BeTi0.9Zr0.1Ni2Sb2 datasheet
ML-estimated shear modulus (typ.): 49 GPa